Surrogate-model predictions

crystal & space group & system & functional & result \\
\hline
c-In2O3 & - & lithium–tin complex (Li_In–Sn_In) & ML-predicted HSE & binding energy of the complex (Li_In^0 + Sn_In^+ -> (Li_In-Sn_In)^+, positive means attraction) 0.28 eV \\
zinc-blende GaAs & - & aluminum–manganese complex (Al_Ga–Mn_Ga) & ML-HSE & binding energy of the complex (Al_Ga^0 + Mn_Ga^- -> (Al_Ga-Mn_Ga)^-, positive means attraction) 0.03 eV \\
diamond (C) & - & nitrogen–potassium complex (N_C–K_i) & estimated HSE & binding energy of the complex (N_C^+ + K_i^+ -> (N_C-K_i)^2+, positive means attraction) -1.07 eV \\
α-quartz SiO2 & P3_221 & boron–calcium complex (B_Si–Ca_Si) & ML-HSE & binding energy of the complex (neutral defects, positive means attraction) 2.48 eV \\
baddeleyite (ZrO2) & - & calcium–sodium complex (Ca_Zr–Na_i) & ML-HSE & binding energy of the complex (Ca_Zr^2- + Na_i^+ -> (Ca_Zr-Na_i)^-, positive means attraction) 0.67 eV \\
diamond cubic Si & Fd-3m & Ga on Si's site next to Se on Si's site & estimated HSE & binding energy of the complex (n-type limit, EF = Ec, positive means attraction) 0.75 eV \\
rutile GeO2 & P42/mnm & Si on Ge's site next to Y on Ge's site & ML-HSE & binding energy of the complex (p-type limit, EF = Ev, positive means attraction) 0.41 eV \\
monoclinic InGaZnO4 & P2/m & barium–gallium complex (Ba_In–Ga_Zn), compositionally ordered alloy & ML-HSE & binding energy of the complex (Ba_In^+ + Ga_Zn^+ -> (Ba_In-Ga_Zn)^2+, positive means attraction) -0.15 eV \\
corundum (Al2O3) & - & iron–yttrium complex (Fe_Al–Y_Al) & estimated HSE & binding energy of the complex (Fe_Al^- + Y_Al^0 -> (Fe_Al-Y_Al)^-, positive means attraction) 0.23 eV \\
HfZrO4 & Pc & K on Hf's site next to Si on Hf's site, an ordered alloy & surrogate HSE & binding energy of the complex (neutral defects, positive means attraction) 1.81 eV \\
o-HfO2 & Pca2_1 & tungsten–vacancy complex (W_Hf–V_Hf) & ML-HSE & binding energy of the complex (Fermi level at the host's own trapped hole's level, positive means attraction) 0.19 eV \\
4H-SiC & P63mc & Al on Si's site next to Cl on C's site & surrogate HSE & binding energy of the complex (neutral defects, positive means attraction) 3.68 eV \\
ZB InP & - & sulfur–manganese complex (S_P–Mn_i) & ML-predicted HSE & binding energy of the complex (S_P^+ + Mn_i^0 + e⁻ -> (S_P-Mn_i)^0, positive means attraction) 0.07 eV \\
wurtzite GaN & - & boron–silicon complex (B_Ga–Si_N) & ML-HSE & binding energy of the complex (B_Ga^0 + Si_N^- -> (B_Ga-Si_N)^-, positive means attraction) 1 eV \\
rutile SnO2 & - & nickel–vacancy complex (Ni_Sn–V_Sn) & ML-estimated HSE & binding energy of the complex (p-type limit, EF = Ev, positive means attraction) 1.63 eV \\
alpha-CaF2 & - & hafnium–potassium complex (Hf_Ca–K_Ca) & estimated HSE & binding energy of the complex (Hf_Ca^- + K_Ca^- -> (Hf_Ca-K_Ca)^2-, positive means attraction) -0.09 eV \\